Machine-learning estimates, not calculations

surrogate hybrid DFT (HSE06) predicts that the Li-W pair (Li_Hf–W_Hf) in hafnium dioxide (Pca2_1) has a binding energy (positive if they attract) (Fermi level at the conduction band's bottom) of -1.94 eV.

ML-predicted hybrid DFT (HSE06) gives the Se-Na pair (Se_N–Na_i) in gallium(III) nitride a binding energy (positive if they attract) (Se_N(+1) + Na_i(+1) → Se_N–Na_i(+2)) of -0.35 eV.